Q: What does ML-r²SCAN+rVV10 give for bilayer ScBiTe3 (remark: this method failed a lab check)?
A: The separation work is 0.286 J/m2.

Q: What does ML-r²SCAN+rVV10 give for BL Ta4Co2PdSe12 (remark: this method failed a lab check)?
A: The separation work is 0.340 J/m2.

Q: What does ML-r²SCAN+rVV10 give for BL PbLu2Te4 (remark: this method failed a lab check)?
A: The separation work is 0.297 J/m2.

Task: estimate the ML-r²SCAN+rVV10 result for bilayer MgBr2O4 (remark: this method failed a lab check).
Answer: separation work 0.379 J/m2

Q: What does ML-r²SCAN+rVV10 give for bilayer Al2Ge2O5(OH)4 (group 1) (remark: this method failed a lab check)?
A: The separation work is 0.402 J/m2.

Q: What does ML-r²SCAN+rVV10 give for bilayer ZrTeS (remark: this method failed a lab check)?
A: The separation work is 0.283 J/m2.

Q: What does ML-r²SCAN+rVV10 give for BL TaCoTe4 (remark: this method failed a lab check)?
A: The separation work is 0.357 J/m2.

Task: estimate the ML-r²SCAN+rVV10 result for BL GaGeS (remark: this method failed a lab check).
Answer: separation work 0.253 J/m2